Hf$_3$Ge$_2$PS$_3$ [P4/nmm]; ML-DFT (r2SCAN); elastic constant (C12) 86 GPa
C$_{30}$H$_{32}$N$_2$O$_2$S$_2$Sn$_2$ [P$\bar{1}$]; ML-r2SCAN+rVV10; density 1.72 g/cm³
Y$_3$Ru$_2$Ga$_4$ [C2/m]; ML-DFT (r2SCAN); reflectance (650 nm) 54.1 %
Ca$_2$SmNbS$_6$ [Cm], calculated at 300 K; ML-DFT (r2SCAN); tunnelling percent of conductivity 19.0